Estimates for ideal, clean interfaces

At the ML-predicted r2SCAN+rVV10 level, Mo5Ge3(110) grown on niobium diarsenide (20-1) shows a work of separation of 2.8 J/m².